{"compound": "ScY", "space_group": "Pmma", "method": "ML-r2SCAN meta-GGA", "Im ε_inter at ħω = 0.75 eV": 28.6}